Output of a DFT surrogate for materials that may not exist (not calculations)

[ML-r2SCAN+rVV10 with HSE06 band edges] Zn3P2(001) covered by Ba3In2O6(001): valence-band edge of Ba3In2O6 above that of Zn3P2 = -2.32 eV
[ML-r2SCAN+rVV10 with HSE06 band edges] Pm-3m KMgF3(110) on P4/nmm SnO(001): valence-band edge of KMgF3 above that of SnO = -6.31 eV
[ML-r2SCAN+rVV10 with HSE06 band edges] Fm-3m LiF(100) on P-43m Cu3TaS4(100): valence-band edge of LiF above that of Cu3TaS4 = -4.32 eV
[ML-r2SCAN+rVV10 with HSE06 band edges] I41/a SrMoO4(101) on I-42m Cu2ZnSiTe4(110), fit 2: valence-band edge of SrMoO4 above that of Cu2ZnSiTe4 = -3.19 eV
[ML-r2SCAN+rVV10 with HSE06 band edges] GaSb(100) covered by YPtSb(100), lattice match 2: valence-band edge of YPtSb above that of GaSb = 0.47 eV
[ML-r2SCAN+rVV10 with HSE06 band edges] BeSe(110) covered by hexagonal MoTe2(0001): valence-band edge of MoTe2 above that of BeSe = 1.30 eV
[ML-r2SCAN+rVV10 with HSE06 band edges] monoclinic Ga2O3(100) covered by RuAs2(101): valence-band edge of RuAs2 above that of Ga2O3 = 3.27 eV
[ML-r2SCAN+rVV10 with HSE06 band edges] CdTe(100) covered by hexagonal MoTe2(0001): valence-band edge of MoTe2 above that of CdTe = -0.22 eV